Surrogate-model predictions

| Compound | Method | Remark | Work of separation [J/m²] |
|---|---|---|---|
| cubic Ac(111) on a tetragonal SrS₂(112) substrate | ML-r²SCAN+rVV10 | this method failed a lab check: work of separation | 2.4 |
| Pnma SrRuO3(010) on P-43m Cu3TaSe4(100) | ML-r²SCAN+rVV10 | this method failed a lab check: work of separation | 1.1 |
| Cmcm ZrSi(010) on Pm-3m CsBr(110) | ML-r²SCAN+rVV10 | this method failed a lab check: work of separation | 0.3 |
| hexagonal Er(0001) on an orthorhombic CoGe₂(110) substrate | ML-r²SCAN+rVV10 | - | 3.6 |
| orthorhombic ZrSi₂(010) on a cubic NdSe(100) substrate | ML-r²SCAN+rVV10 | - | 2.2 |
| Fm-3m Th(100) on C2/m ZnV2O6(001) | ML-r²SCAN+rVV10 | this method failed a lab check: work of separation | 3.3 |
| trigonal SrZn₂P₂(0001) on a cubic RbBr(100) substrate | ML-r²SCAN+rVV10 | - | 0.4 |
| P63/mmc Tm(0001) on P4/mmm PdHg(110) | ML-r²SCAN+rVV10 | - | 3.2 |
| rhombohedral MoS₂(0001) on a cubic Li₂S(110) substrate | ML-r²SCAN+rVV10 | - | 0.3 |
| R-3m RbNdO2(0001) on P42/nmc HfO2(101) | ML-r²SCAN+rVV10 | - | 0.5 |
| orthorhombic CaTi₂O₄(001) on an orthorhombic Cr₃C₂(001) substrate | ML-r²SCAN+rVV10 | - | 2.5 |
| trigonal TiTe₂(0001) on a monoclinic Ni₃Sn₄(001) substrate | ML-r²SCAN+rVV10 | - | 0.8 |